Surrogate-model predictions

formula & symmetry & system & method & remark & result \\
\hline
h-BN & P63/mmc & Hf on B's site next to Si on B's site & surrogate HSE06 & shallow levels aren't counted & trap level E_t − E_v (−/2−) 5.2 eV \\
α-Al2O3 & R-3c & As on O's site next to Ga on Al's site & ML-HSE06 & - & complex binding energy for As_O′ + Ga_Al^{×} → (As_O-Ga_Al)′ (positive = bound) 0.47 eV \\